Estimates for ideal, clean interfaces

Fd-3m HfW2(111) on top of I4/mmm Y2BiO2(001) was studied in estimated r²SCAN+rVV10, where its work of separation per unit area equals 3.2 J m-2.
Pm-3m AuZn(110) on top of P-62m calcium monophosphide (10-10) was studied in estimated r²SCAN+rVV10 (remark: this method failed a lab check: work of separation), where its work of separation per unit area equals 1.83 J m-2.
Within estimated r²SCAN+rVV10, Pmmn copper germanide (001) on top of I-42d zinc cyanamide (110) (remark: this method failed a lab check: work of separation) is found to have a work of separation per unit area of 0.73 J m-2.
Within estimated r²SCAN+rVV10, Pm-3m SrMg(100) on top of F-43m zinc telluride (100) (remark: this method failed a lab check: work of separation) is found to have a work of separation per unit area of 1.5 J m-2.
P21/m tantalum triselenide (001) on top of P-43m copper tantalum selenide (110) was studied in estimated r²SCAN+rVV10 (remark: this method failed a lab check: work of separation), where its work of separation per unit area equals 0.46 J m-2.
Within estimated r²SCAN+rVV10, Pm-3m cobalt aluminide (111) on top of Fm-3m cesium hexachloroplatinate (111) (remark: this method failed a lab check: work of separation) is found to have a work of separation per unit area of 1.08 J m-2.
Within estimated r²SCAN+rVV10, Im-3m vanadium(111) on top of R-3m RbSmSe2(0001) (remark: this method failed a lab check: work of separation) is found to have a work of separation per unit area of 0.49 J m-2.
Pm-3m AuZn(110) on P6/mmm YCo5(11-21) was studied in estimated r²SCAN+rVV10, where its work of separation per unit area equals 3.07 J m-2.
Within estimated r²SCAN+rVV10, Pm-3m CsAu(110) on P-3m1 Mg3Nb6O11(11-20) is found to have a work of separation per unit area of 1.36 J m-2.
Within estimated r²SCAN+rVV10, P6/mmm LaGa2(10-11) on top of Fm-3m rubidium bromide (110) (remark: this method failed a lab check: work of separation) is found to have a work of separation per unit area of 0.42 J m-2.
P63/mcm Zr5Si3(10-10) on top of P42/mnm tin dioxide (100) was studied in estimated r²SCAN+rVV10 (remark: this method failed a lab check: work of separation), where its work of separation per unit area equals 5.15 J m-2.
Fm-3m neodymium monoselenide (100) on top of I4/mmm strontium orthotitanate (001) was studied in estimated r²SCAN+rVV10 (remark: this method failed a lab check: work of separation), where its work of separation per unit area equals 0.87 J m-2.
Within estimated r²SCAN+rVV10, In(101) on LaPO4(001) (monazite structure) (remark: this method failed a lab check: a work of adhesion's change between two substrates) is found to have an interface separation energy of 0.46 J m-2.
Fdd2 Sr3As4(110) on top of Pnma strontium stannate (010) was studied in estimated r²SCAN+rVV10, where its work of separation per unit area equals 1.53 J m-2.
Within estimated r²SCAN+rVV10, Pn-3m silver oxide (100) on top of Fm-3m cesium tellurium bromide (100) is found to have a work of separation per unit area of 0.5 J m-2.
Within estimated r²SCAN+rVV10, P63/mmc hafnium(0001) on top of Pnma lanthanum yttrium oxide (100) (remark: this method failed a lab check: work of separation) is found to have a work of separation per unit area of 2.21 J m-2.
Fm-3m lead selenide (100) on top of R-3m KLaO2(0001) was studied in estimated r²SCAN+rVV10, where its work of separation per unit area equals 0.27 J m-2.
Within estimated r²SCAN+rVV10, Im-3m potassium(100) on top of P63/mmc lutetium(10-10) is found to have a work of separation per unit area of 0.74 J m-2.
Within estimated r²SCAN+rVV10, I4/m Ti5Te4(110) on top of P63/mmc dysprosium(10-10) is found to have a work of separation per unit area of 1.65 J m-2.
Within estimated r²SCAN+rVV10, Cmcm Gd3NbO7(010) on I4/mmm Sr4As2O(001) is found to have a work of separation per unit area of 0.97 J m-2.
P63/mmc hafnium(0001) on top of R-3m RbLaO2(10-14) was studied in estimated r²SCAN+rVV10 (remark: this method failed a lab check: work of separation), where its work of separation per unit area equals 1.16 J m-2.
Fm-3m Co2FeAl(110) on P21/m Bi2In4S9(100) was studied in estimated r²SCAN+rVV10 (remark: this method failed a lab check: work of separation), where its work of separation per unit area equals 1.34 J m-2.
Within estimated r²SCAN+rVV10, the scheelite-structured calcium molybdate (112)–tin(100) interface (remark: this method failed a lab check: a work of adhesion's change between two substrates) is found to have an interface separation energy of 0.4 J m-2.
Within estimated r²SCAN+rVV10, Cmcm La3TaO7(100) on Fd-3m Si(100) is found to have a work of separation per unit area of 1.33 J m-2.
I4/mcm Mo5Ge3(100) on top of P6/mmm YCu5(10-10) was studied in estimated r²SCAN+rVV10, where its work of separation per unit area equals 2.4 J m-2.
P63/mmc samarium(0001) on top of P4/mmm MnIr(110) was studied in estimated r²SCAN+rVV10, where its work of separation per unit area equals 3.44 J m-2.
P4/nmm bismuth oxybromide (001) on top of P-4m2 AlInAs2(100) [zincblende (110)] was studied in estimated r²SCAN+rVV10, where its work of separation per unit area equals 0.19 J m-2.
P63/mmc lutetium(10-11) on top of I41/a calcium tungstate (101) was studied in estimated r²SCAN+rVV10 (remark: this method failed a lab check: work of separation), where its work of separation per unit area equals 1.47 J m-2.
Within estimated r²SCAN+rVV10, the Zr-terminated orthorhombic perovskite-structured strontium zirconate (010)–rhodium(001) interface (remark: this method failed a lab check: a work of adhesion's change between two substrates) is found to have an interface separation energy of 1.71 J m-2.
Fm-3m silver(100) on top of C2/c bismuth vanadate (110) was studied in estimated r²SCAN+rVV10 (remark: this method failed a lab check: work of separation), where its work of separation per unit area equals 0.74 J m-2.
Fd-3m PrPt2(111) on Im-3m Nb(110) was studied in estimated r²SCAN+rVV10, where its work of separation per unit area equals 3.48 J m-2.
C2/c lutetium niobate (010) on top of Fd-3m silicon(111) was studied in estimated r²SCAN+rVV10, where its work of separation per unit area equals 1.17 J m-2.